A machine-learned model estimated all of the following values to approximate the stated functional; they are not calculations or measurements. Some random noise has been added.

Note on substitutional Sb on the Si site in the first coordination shell of one Ti atom in an interstitial position in Si3N4: neutral-state binding energy with ML-estimated HSE06 is 0.74 eV.
Estimated pairing energy (isolated neutral defects minus neutral pair, positive if bound) for a single Na atom replacing Ge and substitutional La in adjacent positions in the Ge (Fd-3m) lattice (ML-estimated HSE06): 3.10 eV.
As for an interstitial N atom sitting between the Ir2Si film and the SiGe(001) surface (remark: an idealized interface), the bulk-to-interface segregation energy with ML-estimated r2SCAN comes out at about -1.81 eV.
Turning to the LaZn5/Ge(001) interface with Ga on a host lattice site (remark: an idealized interface), the ML-estimated r2SCAN segregation energy (final minus initial energy as the dopant leaves the semiconductor interior for the best interface site) amounts to -0.60 eV.
Question: For the defect formed when a vacancy left by a missing Si atom captures Mn at an interstitial site in SiGe, what is the neutral-pair binding energy in ML-estimated HSE06? Answer: about 3.0 eV.
Checked the ML-estimated r2SCAN interfacial work of separation (both surfaces relaxed, impurity retained by the one that binds it more strongly) for Cd(0001) on HfC(001) (rock salt structure) with an amount of H equivalent to 0.60 ML between them (remark: not checked against measurements) and got 0.3 J/m2.
The ML-estimated HSE06 result for the binding energy (energy released when two neutral defects form a neutral pair) of a single H atom replacing Se directly beside the Ga_Mo substitutional defect in monolayer MoSe2 is 1.27 eV.
For reference, the ML-estimated r2SCAN relaxed interfacial work of separation for K(110) on Hf-ended HfB2(0001) (aluminium diboride structure) with Al at a dose of 5.4e14 cm^-2 between them (remark: not checked against measurements) is 1.18 J/m².
We consider SiGe, ordered as zinc blende (the real alloy is random) containing the Zr_Si substitutional defect and the Au_i defect as nearest neighbours, for which the ML-estimated HSE06 neutral-state binding energy is 2.49 eV.
For a system consisting of one Fe atom in place of a host W atom with an extra Nb atom on the monolayer as its nearest neighbour in monolayer WS2, the ML-estimated HSE06 pairing energy (isolated neutral defects minus neutral pair, positive if bound) is 3.5 eV.
With exchange and correlation described by ML-estimated r2SCAN, the interfacial work of separation for the Sb(0001)/TiO2(110) (rutile structure) boundary decorated with an amount of Cl equivalent to 1.17 ML (remark: not checked against measurements) is 0.1 J/m².
Modelling a pair of adjacent defects in Cu2O (Pn-3m) comprising a single Zn atom replacing Cu and the V_Cu defect (remark: all defects neutral) with ML-estimated HSE06, one finds that the defect-pair binding energy is about 2.3 eV.
For a cluster of three Zn and one In substituted next to a vacancy in Ge (Fd-3m) (remark: all defects neutral), ML-estimated HSE06 gives the total vacancy-dopant binding energy as about 3.9 eV.
Turning to an extra Ni atom between lattice sites at an interface site in the Er3Si5/Ge(001) stack (remark: an idealized interface), the ML-estimated r2SCAN segregation energy (minimum dopant energy over interface sites minus its energy within the semiconductor) amounts to -2.7 eV.
ML-estimated r2SCAN | an interface between RhSi (FeSi type) and Si(110) containing the P-on-Si substitution (remark: an idealized interface) | segregation energy | about -1.1 eV
What does ML-estimated r2SCAN give for the interfacial segregation energy (energy at the preferred interface site, taking the semiconductor interior as zero) of P at a site normally held by Si sitting between the amorphous Sc0.6La0.4O1.5 film and the Si(001) surface (remark: an idealized interface; a learned potential made the glass)? -0.5 eV.
